Estimates for ideal, clean interfaces

Crystal  Functional  Remark  Result
BaMg₂P₂(0001)/Bi₂Se₃(0001) stack  ML-predicted r2SCAN+rVV10  -  work of separation per unit area 0.63 J/m²
Pt(111)–LaPO₄(001) interface  ML-predicted r2SCAN+rVV10  this method failed a lab check: a work of adhesion's change between two substrates  interface separation energy 0.87 J/m²
Li(100)/MgPd(110) stack  ML-predicted r2SCAN+rVV10  -  work of separation per unit area 1.59 J/m²
Pb(111) on IrO2(101) (rutile structure)  ML-predicted r2SCAN+rVV10  this method has passed no lab check, and failed one on pairs that react  interface separation energy 1.62 J/m²